Compound	Space group	System	Method	Remark	Defect formation energy ΔHD,q (q = 0, EF = EV) [eV]
Sr3GeO5	P4/ncc	La on Sr's site, in the growth that favours it most	ML-r2SCAN with HSE06 band edges	further charges may be stable	1.61
sillenite-type TiBi12O20	-	Sn dopant on a Bi site (SnBi), in the growth limit that most favours this defect	ML-r2SCAN with HSE06 band edges	further charges may be stable	1.86
AlPO3	P-31m	P monovacancy (VP), in the growth limit that most favours this defect	ML-r2SCAN with HSE06 band edges	further charges may be stable	5.81
Mo2O4(P2O7)	Pnma	interstitial H, in the growth that favours it most	ML-r2SCAN with HSE06 band edges	further charges may be stable	0.81
Zn7P10 (zinc phosphide)	Fdd2	Zr dopant on a Zn site (ZrZn), in the growth limit that most favours this defect	ML-r2SCAN with HSE06 band edges	further charges may be stable	2.97
Cs2RbK6P3 (cesium rubidium potassium phosphide)	P-3m1	native K interstitial (K_i), in the growth limit that most favours this defect	ML-r2SCAN with HSE06 band edges	further charges may be stable	1.16
Ba2Nb2O7 (barium niobium oxide)	P-1	native O interstitial (O_i), in the growth limit that most favours this defect	ML-r2SCAN with HSE06 band edges	further charges may be stable	1.54
Mn2Al6Te2O15	P-3m1	N on O's site, in the growth that favours it most	ML-r2SCAN+rVV10 with HSE06 band edges	further charges may be stable	3.66
GaAlAs2	R3m	Mg on Al's site, in the growth that favours it most	ML-r2SCAN with HSE06 band edges	further charges may be stable	1.23
nitrogen (N)	P3121	H interstitial defect (H_i), in the growth limit that most favours this defect	ML-r2SCAN+rVV10 with HSE06 band edges	further charges may be stable	2.85
zinc indate (ZnIn2O4)	Fd-3m	H interstitial defect (H_i), in the growth limit that most favours this defect	ML-r2SCAN with HSE06 band edges	further charges may be stable	1.27
calcium pyrovanadate (Ca2V2O7)	C2/m	Mo dopant on a vanadium site (Mo_V), in the growth limit that most favours this defect	ML-r2SCAN with HSE06 band edges	further charges may be stable	0.77
Zn2Sr2O2SeS	P3m1	Ca dopant on a Sr site (CaSr), in the growth limit that most favours this defect	ML-r2SCAN with HSE06 band edges	further charges may be stable	0.24
BaTiN2 (barium titanium nitride)	P4/nmm	Zr dopant on a Ba site (ZrBa), in the growth limit that most favours this defect	ML-r2SCAN with HSE06 band edges	further charges may be stable	2.36
SrCaZnP2	Cmc21	Li on Sr's site, in the growth that favours it most	ML-r2SCAN with HSE06 band edges	further charges may be stable	1.52
As2OS2	P21/c	As monovacancy (VAs), in the growth limit that most favours this defect	ML-r2SCAN+rVV10 with HSE06 band edges	further charges may be stable	1.92
RbInSb4	C2	N on Sb's site, in the growth that favours it most	ML-r2SCAN with HSE06 band edges	further charges may be stable	2.65
CdLiBS3	Cc	S monovacancy (VS), in the growth limit that most favours this defect	ML-r2SCAN with HSE06 band edges	further charges may be stable	2.26
MgAl2SnAs4 (magnesium aluminum tin arsenide)	I-42m	H interstitial defect (H_i), in the growth limit that most favours this defect	ML-r2SCAN with HSE06 band edges	further charges may be stable	2.22
La-Mg-Bi compound LaMg3Bi3	R-3	Ni dopant on a Mg site (NiMg), in the growth limit that most favours this defect	ML-r2SCAN+rVV10 with HSE06 band edges	further charges may be stable	1.70
FeSbS	P21/c	Cl dopant on a S site (ClS), in the growth limit that most favours this defect	ML-r2SCAN with HSE06 band edges	further charges may be stable	1.54
ZnBeTe2 (zinc beryllium telluride)	Pmn21	Mn dopant on a Zn site (MnZn), in the growth limit that most favours this defect	ML-r2SCAN+rVV10 with HSE06 band edges	further charges may be stable	0.07
MgSe	P63/mmc	interstitial Se, in the growth that favours it most	ML-r2SCAN+rVV10 with HSE06 band edges	further charges may be stable	2.61
Ba2CaAs2 (barium calcium arsenide)	Cmc21	C dopant on an As site (CAs), in the growth limit that most favours this defect	ML-r2SCAN+rVV10 with HSE06 band edges	further charges may be stable	2.66
LaAl3Te6 (lanthanum aluminum telluride)	P21/m	Al antisite on the Te site (AlTe), in the growth limit that most favours this defect	ML-r2SCAN+rVV10 with HSE06 band edges	further charges may be stable	2.37
aluminum arsenide (AlAs)	F-43m	Mg dopant on an Al site (MgAl), in the growth limit that most favours this defect	ML-r2SCAN with HSE06 band edges	further charges may be stable	1.38
Mg16TeS15	I-43m	S antisite on the Mg site (SMg), in the growth limit that most favours this defect	ML-r2SCAN+rVV10 with HSE06 band edges	further charges may be stable	2.93
CdZnSe2 (cadmium zinc selenide)	I-42d	In dopant on a Cd site (InCd), in the growth limit that most favours this defect	ML-r2SCAN+rVV10 with HSE06 band edges	further charges may be stable	0.68
ScSbSe3	R3m	Al on Sc's site, in the growth that favours it most	ML-r2SCAN+rVV10 with HSE06 band edges	further charges may be stable	0.27
Ba2GeAs2	P21/c	N dopant on an As site (NAs), in the growth limit that most favours this defect	ML-r2SCAN+rVV10 with HSE06 band edges	further charges may be stable	1.56
Ba2Ge5N8	Pmn21	N monovacancy (VN), in the growth limit that most favours this defect	ML-r2SCAN with HSE06 band edges	further charges may be stable	1.82